Surrogate-model predictions

crystal & functional & work of separation [J/m²] \\
\hline
HfSi$_{2}$ (010)/Cr$_{3}$C$_{2}$ (001) interface & ML-estimated r2SCAN+rVV10 & 4.17 \\